Estimates, from a fitted model

Columns: ML-estimated a lattice parameter [Å]; ML-estimated incompressibility [gigapascals]; ML-estimated thermal conductivity [W/(m K)]; ML-estimated mean atomic volume [Å³]
Cd3Al9FeSi5 (P-62m) is 7.4, 88, 19.7, 17.13
Ag20Cs3Te13 (Fm-3) is 15.9, 36.3, 0.183, 27.0